{"formula": "Ga0.75In0.25As/In0.4375Al0.5625As0.8125Sb0.1875 heterojunction, strained to InP (001)", "xc": "ML-HSE06 with spin–orbit coupling", "remark": "this method failed a lab check", "hole barrier from the first layer into the second [eV]": 0.12}